Y12MnCuAs4 [P4mm] | ML-r²SCAN+rVV10 | plasma energy: 1.7 eV
Si0.0625Ge0.9375/Sn interface, (110) orientation, at the in-plane lattice constant of Al0.1875Ga0.8125As | ML-HSE06 with spin–orbit coupling (remark: this method failed a lab check) | valence band offset of Si0.0625Ge0.9375 with respect to Sn: -0.3 eV
film of BaTiF6(11-20) on CoGe(100) | ML-r²SCAN+rVV10 (remark: this method failed a lab check) | separation work: 0.4 J m⁻²
C11H16N4O2S [P-1] | ML-r²SCAN0 (remark: without LO-TO splitting) | highest Γ-point phonon frequency: 3296 cm-1
Ba2GaO5Sc [Imma], N(O) defect, at the defect's most favorable μ limit | ML-r²SCAN with HSE06 band edges (remark: further charges may be stable) | defect formation enthalpy with the Fermi energy at midgap: 1.7 eV
Y2Ti2SiO9 [C2/m], (20-1) surface, from the bulk band edges | ML-r²SCAN | ionisation energy: 7.5 eV
F6Mn3S2Si [C2], V(S)^{0} defect, S-rich growth conditions | ML-r²SCAN+U | energy of formation: 3.6 eV
Al0.9375Ga0.0625As/In0.25Al0.75As0.1875Sb0.8125 interface, (001) orientation, at the in-plane lattice constant of GaSb | ML-HSE06 with spin–orbit coupling (remark: this method failed a lab check) | valence band offset of Al0.9375Ga0.0625As with respect to In0.25Al0.75As0.1875Sb0.8125: -0.4 eV